Calculated results with some random noise added

approximate r2SCAN gives interstitial H diffusion in GaP (F-43m) (zinc-blende, charge -1) an energy barrier for diffusion (excluding formation) (in all three dimensions) of 0.87 eV.
approximate r2SCAN predicts that vacancy-mediated In diffusion in C (Fd-3m) (diamond-cubic, on C's site, paired with a vacancy of C, charge -2, unpaired electrons: 1) (remark: r2SCAN's barrier changed by -0.86 eV from the smaller supercell to the larger, so it may not be converged in the cell's size) has a migration energy (in all three dimensions) of 10.11 eV.
approximate r2SCAN gives Au(i)(+1) in HfSiO4 (zircon-type) a migration barrier (along [0 0 1]) of 0.18 eV.
approximate r2SCAN gives the +1 state of interstitially diffusing Cl in InGaAs2 (P-4m2) (ordered zinc-blende) a kinetic barrier to long-range diffusion (within the (0 0 1) plane) of 1.07 eV.
approximate r2SCAN predicts that Cr(i) carrying total charge +1 in fluorite CaF2 (unpaired electrons: 5) (remark: r2SCAN's barrier changed by -0.31 eV from the smaller supercell to the larger, so it may not be converged in the cell's size) has a kinetic barrier to long-range diffusion (in all three dimensions) of 1.84 eV.
approximate HSE06 predicts that C migration by the interstitial mechanism in LiTaO3 (R3c) (rhombohedral, charge +4) (remark: In r2SCAN a form with the displaced host atom further from the guest, or the host further rearranged, lies up to 0.2 eV below the lowest compact form) has a rate-limiting migration barrier (in all three dimensions) of 1.62 eV.
approximate r2SCAN predicts that F migration by the vacancy mechanism in ZnO (P63mc) (wurtzite, on O's site, paired with a vacancy of O, charge +1) has a migration energy (within the (0 0 1) plane) of 2.18 eV.
approximate HSE06 gives Mn on interstitial sites [+3] in HfZrO4 (Pc) (ordered ferroelectric, unpaired electrons: 4) a migration enthalpy (along [1 0 0]) of 1.95 eV.
approximate r2SCAN gives mobile interstitial Ta in charge state +2 in ZnTe (zinc-blende, unpaired electrons: 3) (remark: The search reached its limit of time before it had tried every likely hop, so a lower path is likelier than usual; If the spin changes on the way, to 1 unpaired electrons, the barrier in r2SCAN could be as low as 1.74 eV) an energy barrier for diffusion (excluding formation) (in all three dimensions) of 1.97 eV.
approximate r2SCAN gives Zr migration by the interstitial mechanism in GeO2 (P3121) (α-quartz, charge +4) a migration barrier (along [0 0 1]) of 0.81 eV.
approximate r2SCAN gives Sb migration by the interstitial mechanism in LaAlO3 (R-3c) (rhombohedral, charge +3) a hopping barrier for long-range diffusion (in all three dimensions) of 1.63 eV.
approximate HSE06 predicts that the interstitial Pd atom, q = 0 in bulk 2H-WSe2 has a long-range migration barrier (within the (0 0 1) plane) of 0.52 eV.
approximate r2SCAN gives mobile interstitial B in the -1 charge state in MgO (rock-salt, unpaired electrons: 2) an activation energy for migration (in all three dimensions) of 3.01 eV.
approximate r2SCAN predicts that F_int carrying total charge -1 in SnO2 (rutile) has a diffusion barrier (along [0 0 1]) of 0.08 eV.
approximate r2SCAN gives interstitial Zr atoms, q = +4 in Al2O3 (C2/m) (θ-phase) (remark: r2SCAN's barrier changed by +0.51 eV from the smaller supercell to the larger, so it may not be converged in the cell's size; In r2SCAN a form with the displaced host atom further from the guest, or the host further rearranged, lies up to 0.3 eV below the lowest compact form) a diffusion barrier (along [0 1 0]) of 2.01 eV.
approximate r2SCAN gives Ta in interstitial configuration carrying total charge +2 in Y3Al5O12 (garnet, unpaired electrons: 1) (remark: By the program's test, r2SCAN's top is a crossing of two electronic states, and not a smooth saddle) an energy barrier for diffusion (excluding formation) (in all three dimensions) of 1.72 eV.
approximate r2SCAN predicts that Si_Ta–V_Ta pair in Ta (bcc) has an activation energy for migration (in all three dimensions) of 0.9 eV.
approximate r2SCAN gives Zr hopping via vacancies in Al (Fm-3m) (fcc, on Al's site, paired with a vacancy of Al) a migration barrier (in all three dimensions) of 1.53 eV.
approximate HSE06 predicts that interstitial Sn diffusion in GaAs (F-43m) (zinc-blende, charge +2) has a hopping barrier for long-range diffusion (in all three dimensions) of 1.65 eV.
approximate r²SCAN predicts that diffusion of Ni-site vanadium via Ni vacancies in fluorite-type NiSi$_{2}$ (remark: The search reached its limit of time before it had tried every likely hop, so a lower path is likelier than usual; The final single points moved r2SCAN's barrier by +0.37 eV, so it depends on the k-points, or on which electronic state a run finds; In r2SCAN the search met a form with two or more host atoms on other elements' sites, 2.4 eV under the path's top) has a migration barrier in all three dimensions of 3.12 eV.
approximate r2SCAN gives interstitial Mn carrying total charge +2 in Sc2O3 (bixbyite, unpaired electrons: 5) a rate-limiting migration barrier (in all three dimensions) of 1.12 eV.
approximate r2SCAN predicts that interstitial In atoms carrying total charge +3 in YOF (R-3m) (rhombohedral) (remark: r2SCAN's barrier changed by +0.36 eV from the smaller supercell to the larger, so it may not be converged in the cell's size; In r2SCAN the search met a form with two or more host atoms on other elements' sites, 3.2 eV under the path's top; The lowest form's or the saddle's largest moves, in the smaller cell and then in HSE06, add up to over 0.8 Å, so HSE06's value is less sure) has a migration barrier (within the (0 0 1) plane) of 3.26 eV.
approximate r2SCAN predicts that Ag migration by the interstitial mechanism in AlAs (F-43m) (zinc-blende, charge +1) has a long-range migration barrier (in all three dimensions) of 0.3 eV.
approximate HSE06 gives the O_Si-V_Si pair in the -2 charge state in SiC (F-43m) (3C, unpaired electrons: 2) (remark: If the spin changes on the way, to 0 unpaired electrons, the barrier in r2SCAN could be as low as 6.79 eV; If the spin changes on the way, to 0 unpaired electrons, the barrier in HSE06 could be as low as 6.85 eV; In r2SCAN, in the smaller cell, this record's own spin lies at only 7.41 eV at the highest saddle of the path with 0 unpaired electrons) a diffusion barrier (in all three dimensions) of 8.61 eV.
approximate HSE06 gives interstitially diffusing Ga carrying total charge +3 in tetragonal SrTiO3 a migration barrier (in all three dimensions) of 0.66 eV.
approximate r2SCAN gives Mo on the Ti site paired with a Ti vacancy in Ti (P63/mmc) (hcp) a migration enthalpy (in all three dimensions) of 0.64 eV.
approximate HSE06 gives Li on the Zn site paired with a Zn vacancy carrying total charge -3 in ZnSe (F-43m) (zinc-blende) (remark: The guest and the vacancy have formal charges of one sign, so they may repel, and be kept together only by the definition) a rate-limiting migration barrier (in all three dimensions) of 0.97 eV.
approximate HSE06 predicts that Cu in interstitial configuration, q = 0 in SiGe (F-43m) (ordered zinc-blende, unpaired electrons: 1) (remark: At the lowest form or the saddle a carrier is only weakly bound, and spreads over much of the supercell; The lowest form's or the saddle's largest moves, in the smaller cell and then in HSE06, add up to over 0.8 Å, so HSE06's value is less sure) has a migration enthalpy (in all three dimensions) of 0.64 eV.
approximate r2SCAN gives H in interstitial configuration [+1] in zinc-blende GaSb a migration barrier (in all three dimensions) of 0.1 eV.
approximate r2SCAN gives interstitially diffusing Sn with charge 0 in InP (F-43m) (zinc-blende) a migration barrier (in all three dimensions) of 0.73 eV.
approximate r2SCAN gives the interstitial Au atom in the +1 charge state in Ga2O3 (C2/m) (β-phase) an activation energy for migration (along [0 1 0]) of 0.95 eV.
approximate r2SCAN predicts that interstitial Na diffusion in BN (F-43m) (zinc-blende, charge +1) has a long-range migration barrier (in all three dimensions) of 1.71 eV.